Estimated by a model fitted to DFT

| crystal | theory | remark | W_sep [J/m2] |
|---|---|---|---|
| Au (110)/NbGa3 (101) interface | estimated r2SCAN+rVV10 | - | 2.73 |
| Fm-3m Au(111) on P43212 ZnP2(001) | estimated r2SCAN+rVV10 | this method failed a lab check: work of separation | 1.25 |
| MoN (10-10)/orthorhombic SrZrO3 (010) interface | estimated r2SCAN+rVV10 | this method failed a lab check: work of separation | 2.37 |
| CaZnF4 (112)/YOF (0001) interface | estimated r2SCAN+rVV10 | - | 1.24 |
| Ni (001)–Si-terminated Mo3Si (110) interface | estimated r2SCAN+rVV10 | this method has passed no lab check, and failed one on pairs that react | 4.26 |
| TiAl (001)/TaMoN (001) interface | estimated r2SCAN+rVV10 | - | 3.52 |
| Cu3Al (001)/YSi (010) interface | estimated r2SCAN+rVV10 | - | 2.68 |
| TaSe3 (10-1)/CoGe (100) interface | estimated r2SCAN+rVV10 | - | 0.58 |
| Th2N2Te (102)/SrCuAs (0001) interface | estimated r2SCAN+rVV10 | - | 1.19 |
| Sc2O3 (100)/Ca4Bi2O (001) interface | estimated r2SCAN+rVV10 | - | 0.92 |
| TaTe2 (20-1)/MnPd (110) interface | estimated r2SCAN+rVV10 | - | 1.39 |
| Zr2Se (100)/Au (100) interface | estimated r2SCAN+rVV10 | - | 2.24 |
| TbTe (100)/SrPd5 (10-10) interface | estimated r2SCAN+rVV10 | - | 2.48 |
| Au(001) on Mo2C(101) (ζ-Fe2N structure) | estimated r2SCAN+rVV10 | this method has passed no lab check, and failed one on pairs that react | 3.03 |
| P63/mmc Ta2GaC(0001) on P4/nmm CuMnAs(100) | estimated r2SCAN+rVV10 | - | 3.71 |
| Tl (0001)/Cu2CdSiTe4 (001) interface | estimated r2SCAN+rVV10 | this method failed a lab check: work of separation | 0.57 |